{"compound": "monoclinic neodymium oxide fluoride", "space_group": "Cm, #8", "method": "ML-r2SCAN+rVV10", "mh* [mₑ]": 2.9}
{"compound": "LiIn4Cu2AgS8", "space_group": "P63/mmc", "method": "ML-r2SCAN meta-GGA", "B0 [GPa]": 74}
{"compound": "RbUWO6", "space_group": "Imma", "method": "ML-r2SCAN+U", "mh* [mₑ]": 14}
{"compound": "CdSeTe (62.5% Te)–ZnTe heterointerface, coherently strained to (110)-oriented CdTe", "method": "ML-HSE06+SOC", "remark": "this method failed a lab check", "VBO (CdSe0.375Te0.625 − ZnTe) [eV]": -0.3}
{"compound": "Rh(001) on Mg-terminated KMgF3(001) (cubic perovskite type)", "method": "ML-r2SCAN+rVV10", "remark": "this method failed a lab check", "interface separation energy [J/m2]": 0.7}
{"compound": "monoclinic Li2P2S6", "space_group": "C2/m, #12", "system": "carriers: holes", "method": "ML-HSE06 with spin-orbit coupling where it matters, averaged at 300 K, over all directions", "direction-averaged hole mass from HSE06 [mₑ]": 1.4}
{"compound": "hexagonal Au7Gd3Sn3", "space_group": "P63/m, #176", "method": "ML-r2SCAN meta-GGA", "modulus of elasticity in shear [GPa]": 25}
{"compound": "Ba3La3Sn4Ge8", "space_group": "P4/mmm", "method": "ML-r2SCAN meta-GGA", "B0 [GPa]": 50}